Properties predicted by machine learning for known or invented materials.

Compound & Space group & System & Functional & Remark & Result \\
\hline
Cd₆Hg₄Te₁₅As₅ & P2₁/c & - & ML-r²SCAN+rVV10 & - & bulk elastic modulus 29 GPa \\
zinc (Zn) & P6₃/mmc & Sr in dilute solid solution & ML-r2SCAN meta-GGA & - & solution energy E_sol (elemental solute reference) 0.9 eV \\
Ti₂CoNi₂Pd₄Pb & Fm3̄m & - & ML-r2SCAN meta-GGA & - & E_f -0.3 eV/atom \\
stack with a mixed oxide of niobium (75%) and phosphorus (25%) between amorphous SiO₂ and amorphous HfO₂ & - & - & ML-r2SCAN meta-GGA & a learned potential made the glass; this method failed a lab check; the HfO2 is largely crystalline & ΔV_th -0.33 V \\
Ag₃Mg₂PtO₆ & C2/m & - & ML-r2SCAN meta-GGA & - & E_f -1.3 eV/atom \\
AlC₆As & P6₃mc & - & ML-r²SCAN, quasi-harmonic to first order & - & r²SCAN orientation-averaged coefficient of linear thermal expansion at 300 K 10 10⁻⁶/K \\
melt-quenched amorphous Ge₄₈Se₂₄Si₁₆Te₁₂ & - & - & ML-r²SCAN+D3 & a learned potential made the glass & formation energy per atom 0.0 eV/atom \\
melt-quenched amorphous ZrO₂-TiO₂-Ta₂O₅ (molar ratio 46.5:37.2:16.3) & - & - & ML-r²SCAN+rVV10 & a learned potential made the glass & Young's modulus E 118 GPa \\
melt-quenched amorphous Te₄₂Se₃₁Si₁₀As₉S₈ & - & - & ML-r²SCAN+D3 & a learned potential made the glass & predicted band gap E_g excluding band-tail states 1.3 eV \\
amorphous Mg60Bi29Fe11 oxide & - & - & ML-r²SCAN+rVV10 & a learned potential made the glass & Young's modulus E 83 GPa \\
NaCoZnH6 & P312 & - & ML-HSE06 hybrid DFT & - & predicted band gap E_g 3.4 eV \\
Bi2MgO4 & P4/ncc & O vacancy, in the growth that favours it most & ML-r²SCAN with HSE06 band edges & further charges may be stable & defect formation energy at mid-gap 0.6 eV \\
(010)-oriented Mg₂Sc₁₅Si₉AgGe surface & Cm & - & ML-r2SCAN meta-GGA & - & E_surf 1.4 J/m^2 \\
CsNdS₂ & R3̄m & paired S-on-Nd and Nd-on-S antisites, charge: 0 & ML-r2SCAN meta-GGA & - & antisite pair formation energy (nearby sites) 7.9 eV \\
La₂S₄SeGe₃ & Cmcm & - & ML-r2SCAN meta-GGA & - & shear modulus 28 GPa \\
P4/mmm CuAu(001) on I-4 Cu2ZnSnSe4(100) & - & - & ML-r²SCAN+rVV10 with HSE06 band edges & this method failed a lab check & Φ_Bn 0.2 eV \\
LiCdAlO3 & R-3m & (0001) surface & ML-r²SCAN+rVV10 & - & ionisation energy 5.5 eV \\
Sc₆AlSb₃S₂ & P6₃/mmc & - & ML-r2SCAN meta-GGA & - & shear modulus 48 GPa \\
melt-quenched amorphous Te₅₅Ge₂₈Ga₁₀Si₇ & - & - & ML-r²SCAN+D3 & a learned potential made the glass & formation energy per atom 0.0 eV/atom \\
In4Te3S & R-3m & (01-18) surface & an ML model of the study of adsorption in HSE06+D4 (starting from r²SCAN's structures) & - & adsorption energy ΔE_H calculated with HSE06+D4 0.1 eV \\
Mn15O16 & P1 & - & ML-r²SCAN+U & without LO-TO splitting & highest phonon wavenumber at q = 0 (without LO–TO splitting) 554 1/cm \\
barium in silver at 450 K & - & - & ML-r2SCAN meta-GGA & - & intergranular segregation free energy -1.4 eV \\
film of Au (111) on LiF (001) (rock salt structure) & - & - & ML-r²SCAN+rVV10 with HSE06 band edges & - & Φ_Bn 6.6 eV \\
CuAlSi₂O₆ & C2/c & - & ML-r2SCAN meta-GGA & - & hole mass 12 m0 \\